Output of a DFT surrogate for real and hypothetical materials

Calculations on monoclinic Ga₂Si₃O₈ (space group C2/c, No. 15) with ML-r2SCAN+U yield a shear modulus G of 36.6 GPa. Calculations on rhombohedral AuIrO₄ (space group R-3m, No. 166) with ML-r2SCAN meta-GGA yield a shear modulus G of 50 GPa. With ML-r2SCAN meta-GGA, we obtain for rhombohedral Tl₁₁InBi₄Se₁₃ (space group R-3m, No. 166) a shear modulus G of 16.6 GPa. With ML-r2SCAN meta-GGA, we obtain for monoclinic RbC₄O₂Br₂H₃S (space group C2/m, No. 12) a shear modulus G of 5.9 GPa. Calculations on rhombohedral Ca₂Pd₃Pt (space group R-3m, No. 166) with ML-r2SCAN meta-GGA yield a shear modulus G of 44.8 GPa. With ML-r2SCAN+rVV10, we obtain for trigonal ordered WSe₁.₅S₀.₅ (space group P3m1, No. 156) a shear modulus G of 39.9 GPa. With ML-DFT (PBEsol), we obtain for monoclinic LuSiO₂(BO₃) (space group P2₁/c, No. 14) a shear modulus G of 69 GPa. Calculations on cubic Ge₄Os₆O₁₉ (space group I23, No. 197) with ML-r2SCAN meta-GGA yield a shear modulus G of 63 GPa. Calculations on orthorhombic Sr₆Cu₂₃ (space group C222₁, No. 20) with ML-r2SCAN meta-GGA yield a shear modulus G of 31.0 GPa. With ML-r2SCAN meta-GGA, we obtain for tetragonal V₃Rh₂Au (space group I4₁/a, No. 88) a shear modulus G of 78 GPa. With ML-r2SCAN meta-GGA, we obtain for tetragonal Ba₂CoAuN (space group P4/mmm, No. 123) a shear modulus G of 29.9 GPa. Calculations on orthorhombic Ca₂GaTe (space group Cmcm, No. 63) with ML-r2SCAN+rVV10 yield a shear modulus G of 26.1 GPa. With ML-r2SCAN meta-GGA, we obtain for tetragonal HfTa₂C₃ (space group P4/nmm, No. 129) a shear modulus G of 228 GPa. Calculations on trigonal Co₆Ti₇Ta₉Te₄₂ (space group P3, No. 143) with ML-r2SCAN meta-GGA yield a shear modulus G of 14.9 GPa. With ML-r2SCAN meta-GGA, we obtain for hexagonal Ca₃OsN₃ (space group P6₃/m, No. 176) a shear modulus G of 46.5 GPa. Calculations on tetragonal Ca₈La₁₂SnBi₅P₉ (space group I-4, No. 82) with ML-r2SCAN+rVV10 yield a shear modulus G of 34.5 GPa.